- RbMgAlN2 [P2/m]: ML-DFT-HSE06 predicted band gap 3.20 eV
- interface of Ge0.90625Sn0.09375 with In0.625Al0.375P, (001) orientation, at the in-plane lattice constant of Si: ML-HSE06+SOC (remark: this method failed a lab check) hole barrier from the first layer into the second 1.36 eV